# Machine-learning estimates for real and hypothetical materials

formula	space group	case	theory	remark	result
melt-quenched amorphous Nb<sub>0.61</sub>Ge<sub>0.39</sub>O<sub>2.3</sub>	-	-	ML-r²SCAN	a learned potential made the glass	static relative permittivity ε<sub>r</sub> 13
interface of In<sub>0.25</sub>Ga<sub>0.75</sub>As<sub>0.6875</sub>P<sub>0.3125</sub> with GaAsP (P content 43.75%) (substrate: AlP(001))	-	-	ML-HSE06 + SOC	this method failed a lab check	conduction band lineup (GaAs<sub>0.5625</sub>P<sub>0.4375</sub> measured from In<sub>0.25</sub>Ga<sub>0.75</sub>As<sub>0.6875</sub>P<sub>0.3125</sub>) 0.2 eV
Pb<sub>4</sub>CdSeS<sub>4</sub>	I4/m, tetragonal	-	ML-r²SCAN	-	E<sub>form</sub> -0.7 eV per atom
Li<sub>3</sub>Ag<sub>3</sub>Sn	R3m, rhombohedral	(11-20) slab	ML-r2SCAN+rVV10	-	surface formation energy 0.9 J m-2
Cu<sub>2</sub>SiO<sub>4</sub>	P-1, triclinic	H<sub>i</sub>, at the allowed chemical potentials that minimize its formation energy	ML-r2SCAN with HSE06 band edges	further charges may be stable	energy of defect formation with the Fermi level at the gap centre 0.8 eV
Ag2Cd2Zn5GeS10	Pmm2	-	ML-r²SCAN	-	clamped-ion permittivity ε<sub>∞</sub> computed with the r2SCAN functional 6.0
LaBi/amorphous SiO<sub>2</sub> interface	-	-	ML-r²SCAN	a learned potential made the glass; this method failed a lab check	effective work function of the metal on the dielectric 3.2 eV
Sr<sub>4</sub>CrSb<sub>7</sub>Pd<sub>2</sub>Ru	Cmmm, orthorhombic	-	ML-r2SCAN+rVV10	-	E<sub>form</sub> -0.7 eV per atom
WZr2	I4/mmm	(102) surface	ML-RPBE	-	RPBE adsorption energy of O -2.8 eV
SrAcGe<sub>4</sub>N<sub>7</sub>	P6<sub>3</sub>mc, hexagonal	-	ML-r²SCAN	-	high-frequency dielectric constant 5.5
Ti<sub>3</sub>MoZr<sub>2</sub>	P-3m1, trigonal	(01-12) slab	ML-r²SCAN	-	WF 4.0 eV
Ba6Ta2O11	P1	-	ML-r²SCAN	-	high-frequency dielectric constant 3.9
NiZrSnO<sub>6</sub>	P312, trigonal	interstitial zirconium (Zr<sub>i</sub>) diffusion, ion charge: 1, path: the easiest	ML-HSE06 on a learned potential's paths	-	activation barrier for hopping 2.3 eV
MoSe	P2<sub>1</sub>/m, monoclinic	(100) slab	ML-r2SCAN+rVV10	-	WF 4.9 eV
hexagonal SrAs(10-10)/trigonal BaMg<sub>2</sub>Bi<sub>2</sub>(10-11) heterojunction	-	-	ML-r2SCAN+rVV10 with HSE06 band edges	-	valence band lineup (SrAs measured from BaMg<sub>2</sub>Bi<sub>2</sub>) -0.5 eV
Sc2O3	Ia-3	S on O's site, in the growth that favours it most	ML-r2SCAN with HSE06 band edges	further charges may be stable	energy of defect formation with the Fermi level at the gap centre 2.3 eV
ErPt<sub>5</sub>	P6/mmm, hexagonal	(11-21) slab	ML-r²SCAN	-	WF 5.0 eV
NiSi<sub>2</sub>(111) contact to monolayer PdS<sub>2</sub>	-	-	ML-r2SCAN+rVV10 with HSE06 band edges	this method failed a lab check	n-SBH 0.7 eV
hexagonal MoS<sub>2</sub>(0001)/cubic CdSe(110) heterojunction	-	-	ML-r2SCAN+rVV10 with HSE06 band edges	-	valence band lineup (MoS<sub>2</sub> measured from CdSe) 0.4 eV
IrPt5Zn6	P2/m	neutral Ir vacancy, Ir-rich	ML-r²SCAN	-	E<sub>form</sub> 0.6 eV
amorphous Si62Ta25Al13 oxide	-	-	ML-HSE06	a learned potential made the glass	predicted electronic gap counting tail states 5.0 eV
Ti3Sb on GaAs(110)	-	-	ML-r²SCAN	-	interface energy 0.0 J m-2
ordered Al<sub>0.5</sub>Ga<sub>0.5</sub>AgSeS	P-1, triclinic	(001) slab	ML-r2SCAN+rVV10	-	surface formation energy 0.4 J m-2
InBr<sub>3</sub> (indium(III) bromide)	C2/m, monoclinic	(11-2) slab	ML-r²SCAN	-	surface formation energy 0.1 J m-2
AuCu<sub>3</sub>/AlP(110) stack	-	-	ML-r²SCAN	-	interface energy 1.0 J m-2
Ca2Mg11As9	Pnma	-	ML-r²SCAN	-	static dielectric constant ε<sub>0</sub> 20
ScNi4Rh	F-43m	-	ML-r²SCAN	without LO-TO splitting	top zone-centre optical mode 360 1/cm
tetragonal VNi<sub>3</sub>(101) deposited on rhombohedral Sb<sub>2</sub>TeSe<sub>2</sub>(0001)	-	-	ML-r2SCAN+rVV10 with HSE06 band edges	this method failed a lab check	n-SBH -0.1 eV
SiB<sub>3</sub>As<sub>7</sub>	P6<sub>3</sub>/mmc, hexagonal	(10-12) slab	an ML model of the study of adsorption in HSE06 (starting from r2SCAN's structures)	-	E<sub>ad</sub> of Cl using HSE06 -1.0 eV
Cr<sub>5</sub>Si<sub>3</sub>	P6<sub>3</sub>/mcm, hexagonal	(11-21) slab	ML-r²SCAN	-	WF 4.5 eV
melt-quenched amorphous In<sub>0.36</sub>Ga<sub>0.33</sub>Sn<sub>0.24</sub>Zn<sub>0.07</sub>O<sub>1.58</sub>	-	-	ML-r²SCAN	a learned potential made the glass	static relative permittivity ε<sub>r</sub> 14
Ca3Mg6Si2Ge4	I4/mmm	-	ML-r²SCAN	-	unscreened plasma frequency 1.7 eV